Values estimated by a neural network for known or invented materials (not simulated directly)

| crystal | symmetry | theory | optical reflectivity R at 650 nm [%] |
|---|---|---|---|
| ZnHf4Mg | P4/mmm | ML-r²SCAN | 55 |
| HfScLa2Ge4 | P2/m | ML-r²SCAN | 47 |
| Nb6Ti9Hf3Sb4P6 | P-31m | ML-r²SCAN | 55 |
| AgInSn | Ima2 | ML-r²SCAN | 81 |